Machine-learning estimates, not calculations

| crystal | method | remark | work of separation [J/m2] |
|---|---|---|---|
| Co2MnAl(100) (Fm-3m) on a HfN(100) (Fm-3m) substrate | ML-predicted r²SCAN+rVV10 | - | 3 |
| Pt2Ge(11-21) (P-62m) on a BaF2(111) (Fm-3m) substrate | ML-predicted r²SCAN+rVV10 | this method failed a lab check: work of separation | 0.5 |
| I4/mcm Mo5Si3(101) on P21/c TaON(100) | ML-predicted r²SCAN+rVV10 | this method failed a lab check: work of separation | 2.1 |
| I41/amd Mo2N(001) on I41/amd ThCl4(001) | ML-predicted r²SCAN+rVV10 | this method failed a lab check: work of separation | 1 |